ML estimates:

Q: What does ML-RPBE give for C₂Cr₂V(130) surface (Cmcm, #63)?
A: The adsorption energy of O by RPBE is -0.68 eV.

Task: estimate the ML-RPBE result for S₅Sr₂Y₂(0001) surface (P3̄m1, #164).
Answer: adsorption energy of H by RPBE 1.66 eV

Task: estimate the ML-RPBE result for Cl₃Cs₂Zr(100) surface (C2/m, #12).
Answer: adsorption energy of N by RPBE 0.23 eV

Q: What does an ML model of the study of adsorption in HSE06 (starting from r2SCAN's structures) give for Br₃HfY₂(112̄2) surface (P3̄m1, #164)?
A: The adsorption energy of CO by HSE06 is -1.46 eV.

Task: estimate the ML-RPBE result for Te₈TlW₆(101̄1) surface (R3̄, #148).
Answer: adsorption energy of O by RPBE 0.56 eV

Task: estimate the ML model of the study of adsorption in HSE06+D4 (starting from r2SCAN's structures) result for CaHf₅N₇(130) surface (Cmcm, #63).
Answer: adsorption energy of CO by HSE06+D4 -1.78 eV

Q: What does ML-RPBE give for Au₃NbSb(103) surface (I4mm, #107)?
A: The adsorption energy of COOH by RPBE is -0.86 eV.

Task: estimate the ML-RPBE result for B₁₂Hf(331) surface (Fm3̄m, #225).
Answer: adsorption energy of CO by RPBE -1.43 eV

Task: estimate the ML-RPBE result for the (001) surface of Mg2ZrPt (P4/nmm).
Answer: adsorption energy of N by RPBE -0.70 eV

Q: What does ML-RPBE give for AuCu3-type In₃Tm(100) surface?
A: The adsorption energy of OH by RPBE is -1.41 eV.

Task: estimate the ML-RPBE result for HfSi₂Zn(101) surface (Pmma, #51).
Answer: adsorption energy of N by RPBE -0.81 eV

Q: What does an ML model of the study of adsorption in HSE06+D4 (starting from r2SCAN's structures) give for Pt₃Ru₃V₂(001) surface (Pmmm, #47)?
A: The adsorption energy of S by HSE06+D4 is -2.80 eV.

Task: estimate the ML model of the study of adsorption in HSE06+D4 (starting from r2SCAN's structures) result for AuFe₂Ni₆(201̄) surface (C2/m, #12).
Answer: adsorption energy of F by HSE06+D4 -0.65 eV

Q: What does ML-RPBE give for As₄Ga₂MgSi(105) surface (I4̄2m, #121)?
A: The adsorption energy of H by RPBE is 0.05 eV.

Q: What does ML-RPBE give for the (010) surface of Ir3Co13 (Amm2)?
A: The adsorption energy of H by RPBE is -0.50 eV.

Task: estimate the ML model of the study of adsorption in HSE06 (starting from r2SCAN's structures) result for Ce₂PRh₆Si(101) surface (P4/mmm, #123).
Answer: adsorption energy of H by HSE06 -0.89 eV